Estimates for ideal, clean interfaces

{"formula": "Ta(110) on FeB-type TiSi(001)", "xc": "ML-predicted r²SCAN+rVV10", "remark": "this method has passed no lab check, and failed one on pairs that react", "work of separation W_sep [J/m²]": 3.9}